Properties predicted by machine learning:

[ML-r²SCAN, quasi-harmonic to first order] ScHfSn (space group P4/nmm): r²SCAN orientation-averaged coefficient of linear thermal expansion at 300 K = 9.1 ×10⁻⁶ K⁻¹
[ML-r²SCAN with HSE06's shift] amorphous Si58Al15B14Sr13 oxynitride with 16% N (remark: a learned potential made the glass; this method failed a lab check): predicted optical band gap (Tauc) = 5.87 eV
[ML-r²SCAN+rVV10 with HSE06 band edges] Rh(111) on top of LiYF4(112) (scheelite type): barrier height ΦBn = 4.57 eV
[ML-r²SCAN+rVV10] WP2Se7 (space group P-1, No. 2): effective mass of holes = 2.52 m0
[ML-r2SCAN] Ir2Pt2Ca (space group I4/mmm, No. 139): unscreened plasma frequency = 4.42 eV
[ML-PBEsol] CoFeMn5Ge4 (space group R-3m, No. 166): rigidity modulus = 84 GPa
[ML-r2SCAN] SnSi3 (space group Immm, No. 71): bulk modulus K = 74 GPa
[ML-HSE06+SOC] In0.3125Ga0.6875As0.0625Sb0.9375/MgSeTe (Te content 50%) heterojunction on InP(001) (remark: this method failed a lab check): CBO (MgSe0.5Te0.5 relative to In0.3125Ga0.6875As0.0625Sb0.9375) = 0.51 eV
[ML-r2SCAN] CdIrRbH6 (space group P312, No. 149): ε∞ = 3.55
[ML-r2SCAN] ZnPt6Ba2P (space group R-3m, No. 166): bulk modulus K = 119 GPa
[ML-HSE06] AuHf3CsO7 (space group P1, No. 1), native O interstitial (O_i) (remark: further charges may be stable): (1+/0) defect level above the top of the valence band = 0.51 eV
[ML-r²SCAN+rVV10] C20H36Cl4O4P2Se4 (space group P-1, No. 2): electron band mass = 5.0 m0
[ML-r²SCAN with HSE06 band edges] Nb3Ir on CdS(10-10) (remark: this method failed a lab check): barrier height ΦBn = 0.08 eV
[an ML model of a dielectric-dependent hybrid+SOC] LaAl0.5Sc0.5O3/AgTa0.75Sb0.25O3 heterojunction on SrTiO3(001) (remark: this method failed a lab check): CBO (AgTa0.75Sb0.25O3 relative to LaAl0.5Sc0.5O3) = -2.51 eV
[ML-r²SCAN+rVV10] P21/m Bi2In4S9(001) on P63/mmc MnAs(10-10) (remark: this method failed a lab check): interfacial work of separation = 0.83 J m⁻²
[ML-r²SCAN+U] MoLiO2 (space group Pmmn, No. 59), (1 2 2) facet, from the bulk band edges: IP = 3.92 eV